- ordered YZr0.5Ti0.5SiPt3 (P4/mmm): ML-DFT (r2SCAN) interband ε2 at 2 eV 19.2
- Pt6CuAl (P4/mmm): ML-DFT (r2SCAN) interband ε2 at 2 eV 23.5
- Nb6RhSr (Pm-3): ML-DFT (r2SCAN) interband ε2 at 2 eV 30.1
- Sn5SbAu4 (I4/m): ML-r²SCAN+rVV10 interband ε2 at 2 eV 23.2